# ML estimates

At the ML-PBEsol + SOC level, monoclinic BaZr12WAu4 (Pm, #6) shows a resistivity at 300 K of 129 μΩ cm.

At the ML model of the study of a defect (r²SCAN, against HSE06's band edges, with one trapped carrier's self-interaction removed) level, a H interstitial (H_i) in rhombohedral Ca4PdO6 (R-3c, #167) (remark: further charges may be stable) shows a defect's formation energy in mid-gap, under the growth that favours it of 1.01 eV.

According to ML-r²SCAN+rVV10, the (011) surface plane of monoclinic CsBiGeTe3 (P21/m, #11) has an ionization potential of 4.20 eV.

According to ML-r²SCAN+rVV10 with HSE06 band edges, MgF2(100) [P42/mnm] grown on PbSe(110) [Fm-3m] has a valence offset (film less substrate) of -6.37 eV.

According to ML-r²SCAN with HSE06 band edges, the O vacancy (V_O) in triclinic Ca2BiO4 (P1, #1) (in the growth that favours it most) (remark: further charges may be stable) has a formation energy with Fermi level in mid gap of 1.12 eV.

According to ML-HSE06, amorphous La2O3-Al2O3-SiO2 (36.5 mol% La2O3 and 22.2 mol% Al2O3, balance SiO2) (remark: a learned potential made the glass) has an estimated gap with tail states of 5.49 eV.

At the ML-r²SCAN level, monoclinic CaMgGaAsN4 (Pc, #7) shows a formation energy of -0.69 eV per atom.

According to ML-HSE06, tetragonal Ti2MnPtC (P4/mmm, #123) has an estimated band gap of 0.00 eV.